Estimated by a model fitted to DFT

ML-HSE run on 4H-SiC (P6_3mc), (Mg_Si–In_C) defect complex (remark: shallow levels aren't counted) finished: ε(-/2-) − Ev = 2.34 eV
surrogate HSE run on α-quartz SiO2 (P3221), As on Si's site next to Te on O's site (remark: shallow levels aren't counted) finished: ε(+/-) − Ev = 4.37 eV